ML-r2SCAN predicts that Nb2VRu5B2 [#127] has a transverse sound velocity of 4.03 km s⁻¹. ML-r2SCAN gives Sb2Pd3O8 [#14] a transverse sound velocity of 2.81 km s⁻¹. ML-r2SCAN predicts that Ta6NbRh5 [#71] has a transverse sound velocity of 2.42 km s⁻¹. ML-r2SCAN predicts that Y2CrTeO8 [#65] has a transverse sound velocity of 3.83 km s⁻¹. ML-r2SCAN gives Sc3NiS [I4/mcm] a transverse sound velocity of 3.12 km s⁻¹. ML-r2SCAN gives Be2CoBi8Pt [#166] a transverse sound velocity of 1.28 km s⁻¹. ML-r²SCAN+rVV10 predicts that (Na6H6Se2)(Na10H2Mo4) [#2] has a transverse sound velocity of 2.29 km s⁻¹. ML-r2SCAN predicts that CaLaNiCu [#38] has a transverse sound velocity of 1.85 km s⁻¹. ML-r2SCAN predicts that YMg14Sn [#190] has a transverse sound velocity of 2.76 km s⁻¹. ML-r²SCAN+rVV10 gives CaLa2Mn3Se6S [#19] a transverse sound velocity of 2.39 km s⁻¹. ML-r2SCAN predicts that GdLaO2Se [#11] has a transverse sound velocity of 2.26 km s⁻¹. ML-r²SCAN+U gives TeIn2SnO6 [#146] a transverse sound velocity of 2.47 km s⁻¹. ML-r2SCAN gives CrGe2 [#70] a transverse sound velocity of 3.16 km s⁻¹. ML-r2SCAN gives ZnNi2Se3 [Cmmm] a transverse sound velocity of 2.23 km s⁻¹. ML-r2SCAN gives Np3InS4 [#65] a transverse sound velocity of 2.02 km s⁻¹. ML-r2SCAN gives Ca2Mn12P7 [#174] a transverse sound velocity of 3.58 km s⁻¹. ML-r2SCAN predicts that Y3TcPd3Sn2 [P-62m] has a transverse sound velocity of 2.26 km s⁻¹. ML-r2SCAN predicts that AuSiO3 [#148] has a transverse sound velocity of 2.41 km s⁻¹. ML-r2SCAN predicts that YVO4 [P21/c] has a transverse sound velocity of 3.28 km s⁻¹. ML-r2SCAN gives Ba5Pd3 [C2/m] a transverse sound velocity of 1.27 km s⁻¹. ML-r²SCAN+rVV10 gives Sr6Co16Pt7Au [P321] a transverse sound velocity of 1.90 km s⁻¹. ML-r2SCAN gives Al2P [Pnma] a transverse sound velocity of 3.88 km s⁻¹. ML-r²SCAN+rVV10 gives Tm5Al3 [#193] a transverse sound velocity of 2.08 km s⁻¹. ML-r2SCAN gives Al2VO4 [#166] a transverse sound velocity of 4.32 km s⁻¹. ML-r2SCAN predicts that Ni3RuO2(PO4)2 [P21/m] has a transverse sound velocity of 3.72 km s⁻¹. ML-r2SCAN predicts that Fe3ZrMg8 [#156] has a transverse sound velocity of 3.40 km s⁻¹. ML-r²SCAN+U predicts that SrAgBi2F12 [P41212] has a transverse sound velocity of 1.50 km s⁻¹. ML-r2SCAN predicts that PuIrB2 [#62] has a transverse sound velocity of 2.71 km s⁻¹. ML-r2SCAN predicts that VSnPd [Imma] has a transverse sound velocity of 2.36 km s⁻¹. ML-r2SCAN predicts that ScAu4 [#204] has a transverse sound velocity of 1.61 km s⁻¹. ML-r2SCAN gives FeWRe [F-43m] a transverse sound velocity of 2.59 km s⁻¹. ML-r2SCAN gives CaGa2Se4 [#70] a transverse sound velocity of 2.19 km s⁻¹.